Estimates, from a fitted model

Columns: ML-estimated photoemission threshold [eV]; ML-estimated coefficient of thermal conductivity [W/mK]; ML-estimated energy gap [eV]; ML-estimated volume per atom [Å³]
Cs<sub>3</sub>TlCdCl<sub>8</sub> 7.40 0.53 3.2 31.0
Sr<sub>2</sub>ZnAs<sub>2</sub> 3.64 1.52 1.3 27.1
Al<sub>0.28</sub>Ga<sub>0.72</sub>N [P6<sub>3</sub>mc] 6.58 35.3 4.0 11.18
rubidium tin trichloride [Pm-3m] 6.21 1.07 2.8 33.0
Ca<sub>5</sub>Be<sub>4</sub>Zn<sub>6</sub>P<sub>10</sub> 4.57 4.92 1.7 18.02
NaZn<sub>4</sub>P<sub>3</sub> [R-3m] 4.10 2.65 1.5 18.88
TiCuO3 7.51 4.08 2.5 10.98